- MgZn3In2Au2 (No. 82): ML-r2SCAN meta-GGA plasma energy 6.26 eV
- Hf6NiAg2 (No. 38): ML-r2SCAN meta-GGA plasma energy 2.75 eV
- CrFe2Zn2 (No. 139): ML-r2SCAN meta-GGA plasma energy 4.35 eV
- Hf4Zn4Si3 (Cmcm): ML-r2SCAN meta-GGA plasma energy 2.90 eV
- Sc5Ir4In (No. 123): ML-r2SCAN meta-GGA plasma energy 3.50 eV
- Ca3Mn2Ga3Si4Pt2 (P4/mmm): ML-r2SCAN meta-GGA plasma energy 2.93 eV
- Ti2NiC (I4/mmm): ML-r2SCAN meta-GGA plasma energy 3.54 eV
- MnMo7 (No. 123): ML-r2SCAN meta-GGA plasma energy 5.12 eV